Estimated by a model fitted to DFT

formula	theory	remark	work of separation [J/m2]
V₈N(100)/ZrMo₂(110)	surrogate r2SCAN+rVV10	-	4.97
Im-3m Fe(100) on Cmc21 BaZnF4(110)	surrogate r2SCAN+rVV10	this method failed a lab check: work of separation	1.02
Ta₂C(0001)/Ti₅Al₂C₃(0001)	surrogate r2SCAN+rVV10	-	5.43
P4/nmm LaOCl(001) on P43212 Cu2S(101)	surrogate r2SCAN+rVV10	-	0.33
Ta₂Se(001)/Nb₃Te₄(10-10)	surrogate r2SCAN+rVV10	-	0.81
V₃B₂(110)/HfH₂(112)	surrogate r2SCAN+rVV10	-	3.46
LaSn₃(100)/Ag₂ZnSnS₄(001)	surrogate r2SCAN+rVV10	this method failed a lab check: work of separation	1.31
ZnSnAs₂(110)/SiSe₂(010)	surrogate r2SCAN+rVV10	-	0.18
P63/mmc Mg(10-11) on P63/mmc Ti2InN(0001)	surrogate r2SCAN+rVV10	-	2.73
ZnTiO₃(0001)/hexagonal CdSe(0001)A	surrogate r2SCAN+rVV10	-	0.71
AuSn₄(010)/Pd(111)	surrogate r2SCAN+rVV10	-	2.85
ZrRu(100)/TiAl(001)	surrogate r2SCAN+rVV10	-	5.59
Si₃Ge(112) [diamond structure (110)]/YScO₃(001)	surrogate r2SCAN+rVV10	-	1.96
CaAg(010)/HfS₂(0001)	surrogate r2SCAN+rVV10	this method failed a lab check: work of separation	1.28
Sr₃SiO(100)/Sr₃BiN(110)	surrogate r2SCAN+rVV10	-	1.68
I4/mcm W2B(001) on I4/mmm Ba4As2O(001)	surrogate r2SCAN+rVV10	this method failed a lab check: work of separation	1.7
Ti₂GaC(0001)/monoclinic HfZrO₄(001) [ferroelectric hafnia (100)]	surrogate r2SCAN+rVV10	this method failed a lab check: work of separation	3.28
TaN(10-10) (P-6m2)/ZrN(100)	surrogate r2SCAN+rVV10	-	2.2
LaSn₃(110)/Ti₂Se(100)	surrogate r2SCAN+rVV10	-	2.45
NdCd(100)/LiTa₃O₈(110)	surrogate r2SCAN+rVV10	this method failed a lab check: work of separation	1.88
PrMg₂(111)/TiTc(100)	surrogate r2SCAN+rVV10	-	3.52
YSe(100)/KNbO₃(100)	surrogate r2SCAN+rVV10	this method failed a lab check: work of separation	0.63
Ag₃Sn(100)/BiCuS₂(001)	surrogate r2SCAN+rVV10	this method failed a lab check: work of separation	0.79
I41/amd WB(112) on Im-3m Mo(110)	surrogate r2SCAN+rVV10	-	5.04